Machine-learning estimates for real and hypothetical materials (not simulated directly).

We ran ML-r2SCAN meta-GGA on the (100) surface of SnAl2 (Fm-3m) and found that its tensile surface stress τ averaged over in-plane directions is 1.22 N/m. We ran ML-r2SCAN meta-GGA on BaAuIn2 (Cmcm, #63) and found that its root mean square (RMS) electron velocity on the Fermi surface is 6.16 ×10⁵ m/s. When BaNa6Mg2Zr3F24 (P1, #1) is calculated with ML-r2SCAN meta-GGA, the predicted E_g (direct) is 7.02 eV. We ran ML-r2SCAN+rVV10 on Ga2Te3 (Fd-3, #203) (T/K = 300) and found that its percentage of κ_lat carried by phonon coherences is 15.7.